# Values estimated by a neural network for real and hypothetical materials (not first-principles results)

## LuCoMg₅ [P4/mmm]
ML-r²SCAN results
electrical resistivity at 300 K: 16.5 μΩ·cm

## Hf3ZrN2 [P63/mmc]
ML-GGA-PBEsol results
electrical resistivity at 300 K: 53 μΩ·cm